Estimates from a network trained on simulations for real and hypothetical materials (not calculations).

Calculations on a PaN (110) [Fm-3m] contact to BaAgSb (11-20) [P6_3/mmc], lattice match 2 with ML-r2SCAN+rVV10 with HSE06 band edges (remark: this method failed a lab check) yield an electron barrier of 0.2 eV. Calculations on a-Ca2Ta2O7 on top of GaSb with ML-r2SCAN with hybrid band edges (remark: a learned potential made the glass; this method failed a lab check) yield an electron barrier of 2.1 eV. With ML-HSE06, we obtain for Sb on Ge's site in CuInGeSe4 (space group I-4) (remark: further charges may be stable) a transition level above valence band (+1/0) of 0.9 eV. With ML-r2SCAN+rVV10, we obtain for the NaTaO3 (120) (orthorhombic perovskite type)–Ag (001) interface (remark: this method failed a lab check) a work of separation of 0.5 J/m². With ML-r2SCAN+rVV10, we obtain for glassy Si-Al-O-N (cation ratio Si:Al = 77:23, N/(N+O) = 0.44) (remark: a learned potential made the glass) a Young's modulus of 160 GPa. Calculations on B2 Hf2 N1 (space group P6_3/mmc, #194) with ML-r2SCAN yield a predicted band gap of 0.0 eV. Calculations on Er on Al's site in InAl7As8 (space group F-43m) with ML-DD-RSH-CAM (remark: further charges may be stable; 4f levels left out) yield a transition level above valence band (+1/0) of 0.0 eV. Calculations on a (100) slab of Hf1 Mg1 Zr2 (space group P4/mmm, #123) with ML-r2SCAN yield a surface energy of 1.6 J/m². Calculations on As4 Gd1 Mg6 Pd10 (space group P4/mmm, #123) with ML-r2SCAN yield a predicted band gap of 0.0 eV. With ML-r2SCAN, we obtain for Rb6TeO6 (space group R-3) a shear modulus of 16 GPa. Calculations on ZnS0.625Te0.375/In0.125Al0.875As on Ge0.9Sn0.1(001) with ML-HSE06 + SOC (remark: this method failed a lab check) yield a hole barrier from the first layer into the second of -0.1 eV. With ML-r2SCAN, we obtain for the Ti(Pb) alloy at 850 K a free energy of segregation to grain boundaries of -0.3 eV. Calculations on a (010) slab of Hf5 N9 Y3 (space group Cm, #8) with ML-r2SCAN yield a surface energy of 1.6 J/m². Calculations on I4 Na6 O1 (space group R-3c, #167) with ML-r2SCAN and r2SCAN+rVV10 yield an electronic permittivity of 3.2. Calculations on amorphous As31Si13Ge56 with ML-r2SCAN (remark: a learned potential made the glass) yield a static dielectric constant of 20. With ML-r2SCAN+rVV10, we obtain for SrSe2 (space group C2/c) (temperature: 300) a mean lattice thermal conductivity with one isotope of each element at 300 K by the Boltzmann equation in r2SCAN of 2.6 W/(m K). Calculations on monolayer SnSe2 on TaN(100) with ML-r2SCAN+rVV10 with HSE06 band edges (remark: this method failed a lab check) yield an electron barrier of 0.1 eV. Calculations on MoC (10-10) [P-6m2]/K3P (0001) [P6_3/mmc] with ML-r2SCAN+rVV10 (remark: this method failed a lab check) yield a work of separation of 0.8 J/m². Calculations on the junction between BaHfxTi1−xO3 (x = 0.75) and NaNbxTa1−xO3 (x = 0.5), (001) orientation, at the in-plane lattice constant of BaSn0.75Ge0.25O3 with an ML model of a dielectric-dependent hybrid + SOC (remark: this method failed a lab check) yield a hole barrier from the first layer into the second of -0.3 eV. Calculations on Al2 Ge1 Os1 Sb1 Se5 (space group Cc, #9) with ML-r2SCAN yield a hole mass of 1.9 m_e. Calculations on glassy SiMgOx (Si:Mg = 52:48) with ML-r2SCAN (remark: a learned potential made the glass) yield a predicted gap with tail states of 4.3 eV. With an ML model of the study of adsorption in HSE06 (starting from r2SCAN's structures), we obtain for a (001) slab of Bi2 In1 Ti5 (space group I4/mcm, #140) an adsorption energy of NH3 by HSE06 of -1.3 eV. With ML-r2SCAN, we obtain for Cu1 Ni4 Sc1 Si7 Zn1 (space group I4/mmm, #139) a bulk modulus of 151 GPa. Calculations on a (112) slab of Rh4 Sn2 W1 Zr1 (space group P4/mmm, #123) with ML-r2SCAN yield a work function of 4.4 eV. With ML-r2SCAN on a learned potential's paths, we obtain for migration of the Ca vacancy in Ca1 Ce4 N6 (space group C2/m, #12) (ion charge: 2, path: the easiest) a migration barrier of 2.0 eV. With an ML model of a learned potential, we obtain for amorphous Al75Ta25 oxide a density of 4.6 g/cm³. Calculations on ordered Mg0.75Zn0.25O (space group Cmmm, #65) with ML-r2SCAN yield an electronic permittivity of 3.3. With ML-r2SCAN with HSE06's shift, we obtain for glassy HfMgNbOx (Hf:Mg:Nb = 53:44:3) (remark: a learned potential made the glass; this method failed a lab check) a predicted Tauc gap of 5.0 eV. With ML-r2SCAN with hybrid band edges, we obtain for a-Be0.8Al0.2O1.1 on top of 4H-SiC (remark: a learned potential made the glass; this method failed a lab check) an electron barrier of 1.8 eV. With ML-r2SCAN+rVV10, we obtain for Rb2P3 (111) [Fmmm]/BaTiO3 (11-20) [R3m] (remark: this method failed a lab check) a work of separation of 0.5 J/m². Calculations on Bi3 Hf1 Th4 (space group I4/mcm, #140) with ML-PBEsol yield a shear modulus of 31 GPa. Calculations on a-Lu0.8Zr0.2O0.97N0.42 on top of GaN with ML-r2SCAN with hybrid band edges (remark: a learned potential made the glass; this method failed a lab check) yield an electron barrier of 0.9 eV.